ML-r2SCAN+rVV10 shifted to the HSE06 gap gives Rb$_{2}$LiLaAt$_{6}$ (Fm$\bar{3}$m, #225) a refractive index at 589 nm of 2.12.